Values estimated by a neural network for materials that may not exist (not simulated directly):

## BaY6CdNi2TeO16 (P-6), at 300 K
ML-r2SCAN results
frequency below which heat is carried (50%): 54.3 cm-1

## K₄O₄Ti (No. 2), at 300 kelvin
ML-r2SCAN results
frequency below which heat is carried (50%): 42.4 cm-1

## barium molybdate (BaMoO₄) (No. 88), at 300 kelvin
ML-r2SCAN results
frequency below which heat is carried (50%): 47.5 cm-1

## BeK₂P₂Rb₂ (No. 20), at 300 kelvin
ML-r²SCAN+rVV10 results
frequency below which heat is carried (50%): 29.8 cm-1

## MnO₆P₂Zn (No. 15), at 300 kelvin
ML-r²SCAN+U results
frequency below which heat is carried (50%): 62.7 cm-1

## Bi₂FeS₄ (No. 121), at 300 kelvin
ML-r²SCAN+rVV10 results
frequency below which heat is carried (50%): 28.2 cm-1

## Ba3Ti2O7 (I4/mmm), at 300 K
ML-r2SCAN results
frequency below which heat is carried (50%): 71.8 cm-1

## BeCa₆GeP₄Sr (No. 81), at 300 kelvin
ML-r²SCAN+rVV10 results
frequency below which heat is carried (50%): 54.6 cm-1

## SbOF3 (P21/m), at 300 K
ML-r2SCAN results
frequency below which heat is carried (50%): 50.4 cm-1

## Ba₂BiO₆Ta (No. 139), at 300 kelvin
ML-r²SCAN+U results
frequency below which heat is carried (50%): 102 cm-1

## Ni₅O₁₄SrVW (No. 2), at 300 kelvin
ML-r²SCAN+U results
frequency below which heat is carried (50%): 58.3 cm-1

## Ba₇O₄₈Ta₁₆Zr (No. 1), at 300 kelvin
ML-r2SCAN results
frequency below which heat is carried (50%): 38.2 cm-1

## FeGeO₈Sr₄ (No. 65), at 300 kelvin
ML-r²SCAN+U results
frequency below which heat is carried (50%): 68.5 cm-1

## GeO₆Rb₂Te (No. 163), at 300 kelvin
ML-r2SCAN results
frequency below which heat is carried (50%): 79.4 cm-1

## Ba₂MoN₅Nb (No. 36), at 300 kelvin
ML-r2SCAN results
frequency below which heat is carried (50%): 54.2 cm-1

## F₂LiNbO₂ (No. 14), at 300 kelvin
ML-r2SCAN results
frequency below which heat is carried (50%): 72.5 cm-1

## Cl₆HfV (No. 162), at 300 kelvin
ML-r²SCAN+U+rVV10 results
frequency below which heat is carried (50%): 42.1 cm-1

## Ge₂Li₆S₉Si (No. 44), at 300 kelvin
ML-r2SCAN results
frequency below which heat is carried (50%): 45.7 cm-1

## AgAlO₈Se₂ (No. 12), at 300 kelvin
ML-r2SCAN results
frequency below which heat is carried (50%): 114 cm-1

## Al₃Li₄O₁₈Ru₄Sn (No. 7), at 300 kelvin
ML-r2SCAN results
frequency below which heat is carried (50%): 72.9 cm-1

## Li₂S₃Sn (No. 9), at 300 kelvin
ML-r2SCAN results
frequency below which heat is carried (50%): 37.7 cm-1

## Li₂N₂Pu (No. 139), at 300 kelvin
ML-r2SCAN results
frequency below which heat is carried (50%): 66.2 cm-1

## Ag₃Se₄W (No. 81), at 300 kelvin
ML-r²SCAN+rVV10 results
frequency below which heat is carried (50%): 17.0 cm-1

## Ge₃S₁₂Sm₄ (No. 161), at 300 kelvin
ML-r²SCAN+rVV10 results
frequency below which heat is carried (50%): 39.2 cm-1